Estimates, from a fitted model

# ML-estimated C_11 [gigapascals]; ML-estimated atomic volume [Å³ per atom]; ML-estimated room-temperature thermal conductivity [W/(m K)]; ML-estimated bulk modulus [gigapascals]; ML-estimated linear thermal expansivity [10⁻⁶/K]
Fe1.6Sc0.4CF2: 190 11.70 3.81 99 12
Ia-3d Mn2.43Fe0.4559Co0.0141Ca0.12Al1.98Si3O12: 307 9.83 4.53 176 5.8
MgH1.5F0.5: 110 9.93 7.9 59 15
Nb0.14Mo0.86: 431 15.80 114 249 5.7
Ca6Co2RhSb5S22: 62 23.1 1.11 39.7 14
MnAl0.97Ga0.03Ag2: 109 16.26 40.9 93 18
CeMn2Al2C: 209 15.46 4.50 106 12
EuTi0.79Nb0.21O3: 298 12.22 2.65 174 9